Estimates from a network trained on simulations for materials that may not exist (not calculations)

With ML-r2SCAN, we obtain for the Ca3O9W2(21-30) surface (P63/mmc, no. 194) (from the bulk band edges) an IP of 6.53 eV.